# ML estimates for real and hypothetical materials (not calculations)

formula, theory, remark, mass density [g/cc]
amorphous Ga61In24Sn15 oxide, ML-r2SCAN+rVV10, a learned potential made the glass, 5.95